formula & symmetry & theory & predicted least direct gap [eV] \\
\hline
Ba3Nb5O14N & P1 & ML-r2SCAN+U & 2.22 \\
BiSb3(PO4)6 & R3 & ML-HSE06 & 4.40 \\
ScAlN2 & Pna21 & ML-HSE06 & 4.61 \\
K2Ca2BiN & P4mm & ML-r2SCAN+rVV10 & 1.11 \\
Ca3TiIn4B6O19 & Pmmm & ML-r2SCAN+U & 1.05 \\
Cd4Ga9CuTe6P8 & P21/m & ML-HSE06+D3 & 1.30 \\
Sr7Cu16CdO24 & P2/m & ML-r2SCAN+U & 1.38 \\
spodiosite-type Ca2(AsO4)Cl & - & ML-r2SCAN & 4.87 \\
Cd20Po5Te9S6 & P3m1 & ML-r2SCAN+rVV10 & 0.33 \\
Sr6MnO8 & Fm-3m & ML-HSE06 & 3.31 \\
C12H14Cl2I4N2Y & P21/c & ML-HSE06 & 3.02 \\
Cs2Pb2Se3 & I213 & ML-HSE06 & 2.02 \\
BaSr8As6 & R-3 & ML-r2SCAN+rVV10 & 1.25 \\
Nb2CuInO6 & C2/m & ML-r2SCAN+rVV10 & 1.36 \\
Ca2AlSbO6 & I4/m & ML-HSE06 & 4.96 \\
Na8SrCa2W6O25 & P21/c & ML-r2SCAN & 4.91 \\
AuRhCl6 & R-3 & ML-HSE06 & 1.59 \\
ThPdSn & F-43m & ML-r2SCAN & 0.60 \\
NaCrTe2 & P63/mmc & ML-HSE06 & 1.37 \\
Rb3PbCl5 & Pnma & ML-HSE06 & 5.38 \\
GdZnAlSiN4 & I-4 & ML-HSE06 & 4.02 \\
ZnGe3Sb3Br10 & Cmce & ML-HSE06 & 1.40 \\
silver(I) arsenate & P-1 & ML-r2SCAN & 0.58 \\
CeB4O6(OH)2Br & Cc & ML-r2SCAN+U & 2.22 \\
Cs2TlIrF6 & Fm-3m & ML-r2SCAN & 2.70 \\
RaLaAuS3 & Cmcm & ML-HSE06 & 2.76 \\
OSe & P42/m & ML-r2SCANh & 2.84 \\
Tl2ZnO2 & Ibam & ML-r2SCAN+U & 1.64 \\
N3O4 & I41/amd & ML-r2SCAN+U & 1.23 \\
BaSrCaI6 & P-31c & ML-HSE06 & 4.90 \\
Ge16H22N8O & C2 & ML-r2SCAN+rVV10 & 2.86 \\
Mg2CrSbO6 & Cc & ML-r2SCAN+U & 2.80 \\